Rough figures, taken from calculations and perturbed at random.

Method: approximate HSE06 + SOC; property: E_v(first layer) - E_v(second layer); structure: the interface of SiGe (Ge fraction 0.375) with Ge, coherently strained to (001)-oriented Si0.25Ge0.75; value: about -0.46 eV.
Within the approximate HSE06 + SOC approximation, the E_v(first layer) - E_v(second layer) for GaAs/Al0.5Ga0.5As0.875P0.125 on GaAs(001) takes the value 0.33 eV.
Question: For the interface of InAlAs (In fraction 0.6875) with In0.8125Ga0.1875As0.8125Sb0.1875, coherently strained to (110)-oriented InAs, what is the E_v(first layer) - E_v(second layer) in approximate HSE06 + SOC? Answer: about -0.1 eV.
The entry for the interface of AlAsSb (Sb fraction 0.3125) with GaAs, coherently strained to (001)-oriented GaAs records the approximate HSE06 + SOC E_v(first layer) - E_v(second layer) as about -0.3 eV.
Applied to In0.4375Ga0.5625P/GaAs on AlAs0.625P0.375(001), approximate HSE06 + SOC gives the E_v(first layer) - E_v(second layer) as about -0.4 eV.
The table lists the approximate HSE06 + SOC E_v(first layer) - E_v(second layer) for Al0.375Ga0.625As/In0.3125Ga0.6875P on GaAs(001) as 0.2 eV.
If approximate HSE06 + SOC is used for Si0.28125Ge0.71875/Si0.6875Ge0.3125 on Si0.5Ge0.5(001), the resulting E_v(first layer) - E_v(second layer) is about 0.4 eV.
The E_v(first layer) - E_v(second layer) for the interface of GaSb with In0.0625Al0.9375As0.0625P0.1875Sb0.75, coherently strained to (001)-oriented GaSb, according to approximate HSE06 + SOC, is 0.53 eV.
